Machine-learning estimates, not calculations

Within ML-r²SCAN+rVV10, Fd-3m LiGa(100) covered by P6_3/mcm Ta5N6(0001) is found to have a work of separation of 2.46 J/m².
Fd-3m CoAl2O4(100) covered by Pm-3m SrTiO3(110) was studied in ML-r²SCAN+rVV10, where its work of separation equals 2.54 J/m².